ML-r2SCAN+U predicts that Pu3F8 (plutonium fluoride) (space group Pm-3m, #221) has a mean imaginary part of the interband dielectric function from 800 to 2500 nm of 0.7. ML-r2SCAN+rVV10 predicts that intermetallic Sr5Y3Sc3Pt (space group Pmm2, #25) has a mean imaginary part of the interband dielectric function from 800 to 2500 nm of 30.5. ML-r2SCAN+rVV10 gives Ca2PdAu3Sb4 (calcium palladium gold antimonide) (space group P-3, #147) a mean imaginary part of the interband dielectric function from 800 to 2500 nm of 30.1. ML-DFT (r2SCAN) predicts that BaInSn2Ge (space group I4mm) has a mean imaginary part of the interband dielectric function from 800 to 2500 nm of 28.8. ML-DFT (r2SCAN) gives Rh6ZnSi5 (rhodium zinc silicide) (space group Immm, #71) a mean imaginary part of the interband dielectric function from 800 to 2500 nm of 20.6. ML-DFT (r2SCAN) gives Sr4Zn3P5 (strontium zinc phosphide) (space group P-6m2, #187) a mean imaginary part of the interband dielectric function from 800 to 2500 nm of 1.9. ML-DFT (r2SCAN) predicts that intermetallic Ba2ScPt4Bi3 (space group P-4m2, #115) has a mean imaginary part of the interband dielectric function from 800 to 2500 nm of 25.7. ML-DFT (r2SCAN) gives intermetallic W2LaRh (space group P4/mmm, #123) a mean imaginary part of the interband dielectric function from 800 to 2500 nm of 45.4.